Estimated by a model fitted to DFT

crystal	functional	remark	interfacial work of separation [J/m2]
P42/mnm MoO2(001) on Cmcm CaTi2O4(001)	ML-estimated r2SCAN+rVV10	-	1.73
cubic CoAl (110)/α-GaF3 (10-14) interface	ML-estimated r2SCAN+rVV10	this method failed a lab check: work of separation	1.54